* Li5Mn9TiO20 in P1, triclinic, 300 K: ML-r2SCAN+U isotopically pure lattice thermal conductivity 6.9 W/(m K)
* Sr3Si2O7 in I4/mmm, tetragonal, 300 K: ML-DFT-r2SCAN isotopically pure lattice thermal conductivity 10.5 W/(m K)
* Cs2Sr2Mg11Sb2F34 in P-1, triclinic: ML-DFT-r2SCAN mean lattice thermal conductivity with one isotope of each element at 300 K by the Boltzmann equation in r2SCAN 1.44 W/(m K)
* Sr2HgSe14S in Pnma, orthorhombic, 300 K: ML-r2SCAN+rVV10 isotopically pure lattice thermal conductivity 0.40 W/(m K)
* NiZn2O3 in Imm2, orthorhombic, temperature: 300: ML-DFT-r2SCAN mean lattice thermal conductivity with one isotope of each element at 300 K by the Boltzmann equation in r2SCAN 40 W/(m K)
* Rb2Sr4LiAg3F18 in P-1, triclinic, 300 K: ML-DFT-r2SCAN isotopically pure lattice thermal conductivity 1.16 W/(m K)
* MgBr2·H2O in Pnma, at 300 K: ML-DFT-r2SCAN isotopically pure lattice thermal conductivity 1.68 W/(m K)
* Cu5HgBi2TeI3Cl8 in P21/c: ML-r2SCAN+rVV10 mean lattice thermal conductivity with one isotope of each element at 300 K by the Boltzmann equation in r2SCAN 0.48 W/(m K)
* CdGa4As4S in P212121: ML-DFT-r2SCAN mean lattice thermal conductivity with one isotope of each element at 300 K by the Boltzmann equation in r2SCAN 11.0 W/(m K)
* CdIn2O4 in P-31c, trigonal: ML-DFT-r2SCAN mean lattice thermal conductivity with one isotope of each element at 300 K by the Boltzmann equation in r2SCAN 9.9 W/(m K)
* CrVAsO6 in P42nm, temperature: 300: ML-DFT-r2SCAN mean lattice thermal conductivity with one isotope of each element at 300 K by the Boltzmann equation in r2SCAN 25.1 W/(m K)
* CsCaCl3F18 in P3, trigonal, 300 K: ML-DFT-r2SCAN isotopically pure lattice thermal conductivity 0.61 W/(m K)
* Sn3SbInS6 in C2221, orthorhombic, 300 K: ML-r2SCAN+rVV10 isotopically pure lattice thermal conductivity 0.79 W/(m K)
* MgAl2GeAs4 in I-42m, tetragonal, temperature: 300: ML-DFT-r2SCAN mean lattice thermal conductivity with one isotope of each element at 300 K by the Boltzmann equation in r2SCAN 29.6 W/(m K)
* Ni4ZnO5 in C2/m, monoclinic: ML-r2SCAN+rVV10 mean lattice thermal conductivity with one isotope of each element at 300 K by the Boltzmann equation in r2SCAN 20.2 W/(m K)
* CaAg2GeTe4 in I-42m: ML-DFT-r2SCAN mean lattice thermal conductivity with one isotope of each element at 300 K by the Boltzmann equation in r2SCAN 0.43 W/(m K)
* LiAlGeO4 in P4122, tetragonal, 300 K: ML-DFT-r2SCAN isotopically pure lattice thermal conductivity 20.8 W/(m K)
* KGd2LiSe4 in Cmcm, orthorhombic, 300 K: ML-r2SCAN+rVV10 isotopically pure lattice thermal conductivity 2.37 W/(m K)
* Cd2TeSe in R3m, rhombohedral: ML-r2SCAN+rVV10 mean lattice thermal conductivity with one isotope of each element at 300 K by the Boltzmann equation in r2SCAN 3.6 W/(m K)
* Dy2OSe2 in P21/c, at 300 K: ML-DFT-r2SCAN isotopically pure lattice thermal conductivity 2.78 W/(m K)
* RaBe2Sb2 in Pnma, temperature: 300: ML-r2SCAN+rVV10 mean lattice thermal conductivity with one isotope of each element at 300 K by the Boltzmann equation in r2SCAN 4.5 W/(m K)
* GaAl(FeO3)2 in R-3, rhombohedral, temperature: 300: ML-DFT-r2SCAN mean lattice thermal conductivity with one isotope of each element at 300 K by the Boltzmann equation in r2SCAN 12.0 W/(m K)
* Ba5La2Pt2O10 in P-4, tetragonal: ML-DFT-r2SCAN mean lattice thermal conductivity with one isotope of each element at 300 K by the Boltzmann equation in r2SCAN 1.79 W/(m K)
* Ba2SrB2Se6 in C2/m, monoclinic, 300 K: ML-r2SCAN+rVV10 isotopically pure lattice thermal conductivity 0.78 W/(m K)
* NaAlS2 in Pna21, orthorhombic, 300 K: ML-DFT-r2SCAN isotopically pure lattice thermal conductivity 3.10 W/(m K)
* Os3Ga2Ge3 in P-4n2, at 300 K: ML-DFT-r2SCAN isotopically pure lattice thermal conductivity 2.26 W/(m K)
* GeTa2O6 in Pnma, at 300 K: ML-DFT-r2SCAN isotopically pure lattice thermal conductivity 4.1 W/(m K)
* Na5ReO6 in C2/m, monoclinic, 300 K: ML-DFT-r2SCAN isotopically pure lattice thermal conductivity 2.83 W/(m K)
* Mg2Ta2Hg4Se15 in Pbca, at 300 K: ML-r2SCAN+rVV10 isotopically pure lattice thermal conductivity 0.55 W/(m K)
* Li2Ba2HfS5 in Pmn21, orthorhombic, temperature: 300: ML-DFT-r2SCAN mean lattice thermal conductivity with one isotope of each element at 300 K by the Boltzmann equation in r2SCAN 1.64 W/(m K)
* BaCaC2N4 in P3, at 300 K: ML-DFT-r2SCAN isotopically pure lattice thermal conductivity 1.97 W/(m K)
* ScWN3 in P21/m, monoclinic, 300 K: ML-DFT-r2SCAN isotopically pure lattice thermal conductivity 13.8 W/(m K)